Output of a DFT surrogate for possibly hypothetical materials (not calculations):

Calculations on Ti4Y3Si2N11 in P4bm with ML-revTPSS yield an estimated band gap of 0.82 eV.

With ML-r2SCAN+U, we obtain for CrLiRbO4 in P31c an estimated band gap of 3.32 eV.

With ML-r²SCAN, we obtain for YMg4Ir5 in P4/mmm an estimated band gap of 0.00 eV.

Calculations on Cu11Ti3Ni4Co6 in I4/mmm with ML-r²SCAN yield an estimated band gap of 0.00 eV.